According to ML-r²SCAN, the Na2O3Zn2(102) surface in P43212, no. 96 has a VBM depth below vacuum of 4.1 eV.
At the ML-r²SCAN level, the (100) surface of MgYZrN3 in C2/m shows a VBM depth below vacuum of 3.7 eV.
According to ML-r²SCAN, the CdK2S4Si(001) surface in Fddd, no. 70 has a VBM depth below vacuum of 5.1 eV.
According to ML-r²SCAN, the Al8O14Si(010) surface in Cm, no. 8 has a VBM depth below vacuum of 6.5 eV.